Neural-network predictions for materials that may not exist (not first-principles results).

Calculations on a CdS/In₀.₃₁₂₅Al₀.₂₅Ga₀.₄₃₇₅As heterostructure, pseudomorphic on In₀.₇₅Al₀.₂₅As(001) with ML-HSE06 + spin-orbit coupling yield an estimated band gap Eg of the first layer of 1.96 eV.

Calculations on a Cd₀.₃₁₂₅Zn₀.₆₈₇₅Se/Al₀.₄₃₇₅Ga₀.₅₆₂₅As₀.₅₆₂₅P₀.₄₃₇₅ heterostructure, pseudomorphic on Zn₀.₇₅Cd₀.₂₅Se(001) with ML-HSE06 + spin-orbit coupling yield an estimated band gap Eg of the first layer of 1.91 eV.

With ML-HSE06 + spin-orbit coupling, we obtain for In0.6875Al0.125Ga0.1875P/Al0.5625Ga0.4375As0.4375Sb0.5625 on In0.25Al0.75As(001) an estimated band gap Eg of the first layer of 1.79 eV.

With ML-HSE06 + spin-orbit coupling, we obtain for a Zn₀.₄₃₇₅Hg₀.₅₆₂₅S/Ge heterostructure, pseudomorphic on GaAs(110) an estimated band gap Eg of the first layer of 1.42 eV.

Calculations on a Ge₀.₆₂₅Si₀.₃₇₅/Sn₀.₀₆₂₅Si₀.₉₃₇₅ heterostructure, pseudomorphic on Si₀.₂₅Ge₀.₇₅(001) with ML-HSE06 + spin-orbit coupling yield an estimated band gap Eg of the first layer of 0.88 eV.

With ML-HSE06 + spin-orbit coupling, we obtain for a GaSb/Ga₀.₈₇₅In₀.₁₂₅Sb heterostructure, pseudomorphic on Al₀.₀₆₂₅Ga₀.₉₃₇₅Sb(001) an estimated band gap Eg of the first layer of 0.58 eV.

Calculations on a Ga₀.₂₅Al₀.₇₅N/Zn₀.₈₇₅Mg₀.₁₂₅O heterostructure, pseudomorphic on ZnO(0001) with ML-HSE06 + spin-orbit coupling yield an estimated band gap Eg of the first layer of 3.97 eV.

Calculations on a Ga₀.₅₆₂₅In₀.₄₃₇₅As/Ga₀.₉₃₇₅In₀.₀₆₂₅As heterostructure, pseudomorphic on AlAs₀.₆₂₅Sb₀.₃₇₅(001) with ML-HSE06 + spin-orbit coupling yield an estimated band gap Eg of the first layer of 0.66 eV.

Calculations on a Sn₀.₀₉₃₇₅Si₀.₉₀₆₂₅/In₀.₆₈₇₅Al₀.₃₁₂₅As heterostructure, pseudomorphic on AlP(001) with ML-HSE06 + spin-orbit coupling yield an estimated band gap Eg of the first layer of 0.87 eV.

With ML-HSE06 + spin-orbit coupling, we obtain for In0.75Ga0.25As0.5Sb0.5/In0.375Ga0.625Sb on In0.125Al0.875Sb(001) an estimated band gap Eg of the first layer of 0.122 eV.

With ML-HSE06 + spin-orbit coupling, we obtain for InAs/Zn0.25Cd0.5Mg0.25Se on InP(001) an estimated band gap Eg of the first layer of 0.330 eV.

Calculations on an InAs/Al₀.₅In₀.₅As heterostructure, pseudomorphic on InAs₀.₅₆₂₅P₀.₄₃₇₅(001) with ML-HSE06 + spin-orbit coupling yield an estimated band gap Eg of the first layer of 0.317 eV.

With ML-HSE06 + spin-orbit coupling, we obtain for Si0.3125Ge0.6875/Si0.5625Ge0.34375Sn0.09375 on Si(001) an estimated band gap Eg of the first layer of 0.64 eV.

Calculations on a ZnSe/AlP₀.₅As₀.₅ heterostructure, pseudomorphic on GaP(001) with ML-HSE06 + spin-orbit coupling yield an estimated band gap Eg of the first layer of 2.28 eV.

Calculations on GaSb/In0.25Al0.75As0.625Sb0.375 on GaSb(001) with ML-HSE06 + spin-orbit coupling yield an estimated band gap Eg of the first layer of 0.59 eV.

Calculations on an InAs/InP₀.₂₅As₀.₇₅ heterostructure, pseudomorphic on GaSb(001) with ML-HSE06 + spin-orbit coupling yield an estimated band gap Eg of the first layer of 0.258 eV.

With ML-HSE06 + spin-orbit coupling, we obtain for a GaAs₀.₁₂₅P₀.₆₂₅Sb₀.₂₅/AlP₀.₀₆₂₅As₀.₉₃₇₅ heterostructure, pseudomorphic on GaAs(001) an estimated band gap Eg of the first layer of 1.52 eV.

With ML-HSE06 + spin-orbit coupling, we obtain for a Ga₀.₉₃₇₅Al₀.₀₆₂₅As/In₀.₅₆₂₅Al₀.₄₃₇₅As₀.₃₁₂₅P₀.₆₈₇₅ heterostructure, pseudomorphic on GaAs(001) an estimated band gap Eg of the first layer of 1.36 eV.

With ML-HSE06 + spin-orbit coupling, we obtain for a CdTe₀.₉₃₇₅S₀.₀₆₂₅/MgTe heterostructure, pseudomorphic on MgTe(001) an estimated band gap Eg of the first layer of 1.21 eV.

With ML-HSE06 + spin-orbit coupling, we obtain for a ZnSe/Al₀.₈₇₅Ga₀.₁₂₅As₀.₆₈₇₅Sb₀.₃₁₂₅ heterostructure, pseudomorphic on GaAs(001) an estimated band gap Eg of the first layer of 2.32 eV.

Calculations on a Cd₀.₅₆₂₅Zn₀.₄₃₇₅Se/InP heterostructure, pseudomorphic on Zn₀.₃₇₅Cd₀.₆₂₅Se(001) with ML-HSE06 + spin-orbit coupling yield an estimated band gap Eg of the first layer of 1.67 eV.

With ML-HSE06 + spin-orbit coupling, we obtain for In0.6875Ga0.3125As/Al0.5Ga0.5Sb on GaSb(110) an estimated band gap Eg of the first layer of 0.207 eV.

Calculations on In0.75Ga0.25As0.8125Sb0.1875/AlSb on GaSb(001) with ML-HSE06 + spin-orbit coupling yield an estimated band gap Eg of the first layer of 0.138 eV.

Calculations on an AlP/Mg₀.₆₂₅Zn₀.₃₇₅Se heterostructure, pseudomorphic on In₀.₃₇₅Al₀.₆₂₅As(001) with ML-HSE06 + spin-orbit coupling yield an estimated band gap Eg of the first layer of 1.56 eV.

With ML-HSE06 + spin-orbit coupling, we obtain for a Ga₀.₃₇₅In₀.₆₂₅P/Ga₀.₀₆₂₅Al₀.₉₃₇₅P heterostructure, pseudomorphic on AlP(001) an estimated band gap Eg of the first layer of 1.71 eV.

With ML-HSE06 + spin-orbit coupling, we obtain for a Zn₀.₃₇₅Hg₀.₆₂₅S/Al₀.₃₁₂₅In₀.₆₈₇₅As heterostructure, pseudomorphic on ZnSe(001) an estimated band gap Eg of the first layer of 1.24 eV.

With ML-HSE06 + spin-orbit coupling, we obtain for a GaP/InP heterostructure, pseudomorphic on AlAs₀.₀₆₂₅P₀.₉₃₇₅(001) an estimated band gap Eg of the first layer of 2.11 eV.

Calculations on a GaSb₀.₇₅As₀.₂₅/AlSb heterostructure, pseudomorphic on GaSb(001) with ML-HSE06 + spin-orbit coupling yield an estimated band gap Eg of the first layer of 0.340 eV.

Calculations on a Ge₀.₈₁₂₅Si₀.₁₈₇₅/Sn₀.₀₆₂₅Ge₀.₉₃₇₅ heterostructure, pseudomorphic on Si₀.₁₅₆₂₅Ge₀.₈₄₃₇₅(001) with ML-HSE06 + spin-orbit coupling yield an estimated band gap Eg of the first layer of 0.88 eV.

Calculations on a Zn₀.₃₁₂₅Hg₀.₆₈₇₅S/In₀.₆₈₇₅Al₀.₁₂₅Ga₀.₁₈₇₅As₀.₅P₀.₅ heterostructure, pseudomorphic on GaAs(110) with ML-HSE06 + spin-orbit coupling yield an estimated band gap Eg of the first layer of 1.06 eV.

Calculations on a Cd₀.₅Zn₀.₅Se/AlSb₀.₆₂₅As₀.₃₇₅ heterostructure, pseudomorphic on InP(001) with ML-HSE06 + spin-orbit coupling yield an estimated band gap Eg of the first layer of 1.74 eV.

Calculations on an In₀.₆₂₅Ga₀.₃₇₅As₀.₇₅P₀.₂₅/Al₀.₃₁₂₅Ga₀.₆₈₇₅As₀.₅Sb₀.₅ heterostructure, pseudomorphic on In₀.₃₇₅Ga₀.₆₂₅P(110) with ML-HSE06 + spin-orbit coupling yield an estimated band gap Eg of the first layer of 0.83 eV.